Estimates, from a fitted model

Here we consider SmGa10Ni2 intermetallic, which has an ML-estimated Young's modulus of 97 GPa.
Just to confirm, the room-temperature ML-estimated band gap of NaSnPS4 is 2.55 electron volts.